Estimates, from a fitted model

Columns: ML-estimated energy of formation [eV/at.]; ML-estimated room-temperature thermal conductivity [W/(m K)]
KAg₉Te₅ is -0.23, 0.211
Br₆Fe₄S is -0.74, 1.37
MoPCl6OF is -1.3, 1.18
Ni₂VHO₅ (No. 14) is -1.7, 4.24
AlTe₂AsH₄O₈ is -1.4, 1.59
CoBr is -0.48, 3.02
CsNF4 is -1.5, 0.74
Cu₂SiO₄ is -1.8, 5.4
RbHgBr₃ is -1.2, 0.382
Li2YbF5 is -3.7, 2.68
cesium ozonide (No. 140) is -0.68, 0.84
YbGe3 is -0.45, 18.7
FeTbTe₂O₇ is -2.0, 1.79
Cmcm NaH2ClO is -1.5, 1.88
PH₂ is 0.00, 5.2
Ga₃Mn is -0.17, 14.9